# A fitted model's guesses for possibly hypothetical materials

crystal  space group  functional  result
Na1 Te2 Y1  R-3m  ML-r2SCAN+rVV10  hole mass 0.57 m_e
Ba2 Bi6 Cs6 Mn3 Sr1  R3c  ML-r2SCAN+rVV10  hole mass 3.5 m_e
Ag2 As2 K1 Rb3  Pm  ML-r2SCAN+rVV10  hole mass 3.9 m_e
Ag1 Br6 Fr2 In1  Fm-3m  ML-r2SCAN+rVV10  hole mass 0.71 m_e
La3 S7 Ti1 Zn1  P6_3  ML-r2SCAN  hole mass 4.1 m_e
Br4 In2 K1 Tl1  P2/m  ML-r2SCAN+rVV10  hole mass 0.40 m_e
RbKAu2S2  Amm2  ML-r2SCAN+rVV10  hole mass 1.07 m_e
calcium hexafluorotitanate  C2/m  ML-r2SCAN+rVV10  hole mass 6.5 m_e
RbK5Si12O27  P321  ML-r2SCAN+rVV10  hole mass 7.3 m_e
Mn3 Mo1 O6  P-6m2  ML-r2SCAN+U  hole mass 2.82 m_e
Cd2 Mn1 S3  Cm  ML-HSE06 with spin-orbit coupling where it matters, averaged at 300 K, over all directions  mean hole mass in HSE06 1.62 mₑ
H2 K1 O2 Rb1  I4/m  ML-r2SCAN  hole mass 7.5 m_e